Surrogate-model predictions

- hexagonal WC (10-11) on a tetragonal BiOCl (001) substrate: surrogate r²SCAN+rVV10 (remark: this method failed a lab check: work of separation) ideal work of separation 0.94 J m⁻²